- SnPoO₄ (No. 141): ML-DFT (r2SCAN) rigidity modulus 78 GPa
- ZrTa₂C₃ (No. 15): ML-DFT (r2SCAN) rigidity modulus 218 GPa
- Sr₃TeS₂ (No. 160): ML-r2SCAN+rVV10 rigidity modulus 22.5 GPa
- Tb₄SiSb₂ (No. 122): ML-r2SCAN+rVV10 rigidity modulus 39.1 GPa